Tm3ScS6 [F222], missing sulfur atom, in the growth that favours it most by ML-r²SCAN+rVV10 with HSE06 band edges (remark: further charges may be stable) -> energy of defect formation with the Fermi level at the gap centre 0.85 eV